Values estimated by a neural network for real and hypothetical materials:

We ran ML-DFT (r2SCAN) on LaMg2Sn9 (P4/mmm, no. 123) and found that its imaginary dielectric function ε2 (interband only) at 0.75 eV is 126.